Mo(110) on Ta2O5(100) (B-type pentoxide structure) by ML-r²SCAN+rVV10 with HSE06 band edges -> electron Schottky barrier 1.03 eV
AcBiIr2O6 (Imm2) by ML-HSE06 -> estimated bandgap 0.96 eV